Estimates for ideal, clean interfaces

Task: estimate the ML-r2SCAN+rVV10 result for I4/mcm Ir3Si(101) on Pm-3m LaCd(100).
Answer: work of separation (WoS) 3.88 J m-2

Q: What does ML-r2SCAN+rVV10 give for orthorhombic CrB(111) grown on orthorhombic Na<sub>2</sub>PtO<sub>2</sub>(011) (remark: this method failed a lab check: work of separation)?
A: The work of separation (WoS) is 0.81 J m-2.

Q: What does ML-r2SCAN+rVV10 give for I4/mmm TaNi2(001) on P42/mnm MgTa2O6(100) (remark: this method failed a lab check: work of separation)?
A: The work of separation (WoS) is 1.41 J m-2.

Q: What does ML-r2SCAN+rVV10 give for P63/mmc WSe2(0001) on Fm-3m CdO(100)?
A: The work of separation (WoS) is 0.49 J m-2.

Q: What does ML-r2SCAN+rVV10 give for orthorhombic Bi<sub>2</sub>SiO<sub>5</sub>(100) grown on tetragonal CaHBr(001)?
A: The work of separation (WoS) is 0.34 J m-2.

Task: estimate the ML-r2SCAN+rVV10 result for the Be(0001)/TiAl-terminated antiperovskite-structured Ti<sub>3</sub>AlC(111) interface (remark: this method has passed no lab check, and failed one on pairs that react).
Answer: interfacial cleavage energy 3.79 J m-2

Q: What does ML-r2SCAN+rVV10 give for Fm-3m PbSe(100) on P-4m2 CdZnTe2(112) [zincblende (110)]?
A: The work of separation (WoS) is 0.3 J m-2.

Q: What does ML-r2SCAN+rVV10 give for cubic Au(100) grown on cubic Pb(100)?
A: The work of separation (WoS) is 1.8 J m-2.

Q: What does ML-r2SCAN+rVV10 give for orthorhombic Ca<sub>2</sub>SiO<sub>4</sub>(100) grown on cubic AgBr(110)?
A: The work of separation (WoS) is 0.74 J m-2.

Q: What does ML-r2SCAN+rVV10 give for cubic Co<sub>2</sub>MnSn(111) grown on trigonal PdTe<sub>2</sub>(0001)?
A: The work of separation (WoS) is 2.59 J m-2.

Q: What does ML-r2SCAN+rVV10 give for cubic ZnGa<sub>2</sub>O<sub>4</sub>(100) grown on tetragonal Cu<sub>2</sub>CdSiTe<sub>4</sub>(001)?
A: The work of separation (WoS) is 0.93 J m-2.

Q: What does ML-r2SCAN+rVV10 give for cubic LaMg(110) grown on orthorhombic ZrGe<sub>2</sub>(010)?
A: The work of separation (WoS) is 2.76 J m-2.

Task: estimate the ML-r2SCAN+rVV10 result for P4/mbm YB4(100) on Cmcm LaRh(010).
Answer: work of separation (WoS) 1.69 J m-2

Q: What does ML-r2SCAN+rVV10 give for hexagonal NdGa<sub>2</sub>(0001) grown on orthorhombic Ag<sub>2</sub>GeS<sub>3</sub>(100) (remark: this method failed a lab check: work of separation)?
A: The work of separation (WoS) is 2.61 J m-2.

Task: estimate the ML-r2SCAN+rVV10 result for the Cu(001)/Ti-terminated orthorhombic perovskite-structured CaTiO<sub>3</sub>(010) interface (remark: this method failed a lab check: a work of adhesion's change between two substrates).
Answer: interfacial cleavage energy 1.18 J m-2

Q: What does ML-r2SCAN+rVV10 give for the Sn(100)/rutile-structured MgF<sub>2</sub>(101) interface (remark: this method failed a lab check: a work of adhesion's change between two substrates)?
A: The interfacial cleavage energy is 0.3 J m-2.

Q: What does ML-r2SCAN+rVV10 give for Fm-3m LaTe(100) on Fm-3m PaAs(100)?
A: The work of separation (WoS) is 1.06 J m-2.

Task: estimate the ML-r2SCAN+rVV10 result for P-6m2 MoC(10-10) on Fm-3m Li2Te(110) (remark: this method failed a lab check: work of separation).
Answer: work of separation (WoS) 0.89 J m-2

Q: What does ML-r2SCAN+rVV10 give for tetragonal NbGa<sub>3</sub>(001) grown on hexagonal ZnO(11-20) (remark: this method failed a lab check: work of separation)?
A: The work of separation (WoS) is 1.92 J m-2.

Task: estimate the ML-r2SCAN+rVV10 result for hexagonal Cd(0001) grown on hexagonal ZnS(0001)A (remark: this method failed a lab check: work of separation).
Answer: work of separation (WoS) 0.65 J m-2

Q: What does ML-r2SCAN+rVV10 give for cubic ScB<sub>12</sub>(100) grown on hexagonal GaN(10-10) (remark: this method failed a lab check: work of separation)?
A: The work of separation (WoS) is 2.86 J m-2.

Task: estimate the ML-r2SCAN+rVV10 result for cubic YbIn(100) grown on cubic Al(111).
Answer: work of separation (WoS) 1.92 J m-2

Task: estimate the ML-r2SCAN+rVV10 result for tetragonal K2PtCl4(201) grown on tetragonal InGaAs2(100) [zincblende (110)].
Answer: work of separation (WoS) 0.28 J m-2

Task: estimate the ML-r2SCAN+rVV10 result for tetragonal Zr<sub>2</sub>Si(001) grown on hexagonal InGaO<sub>3</sub>(10-12) (remark: this method failed a lab check: work of separation).
Answer: work of separation (WoS) 4.59 J m-2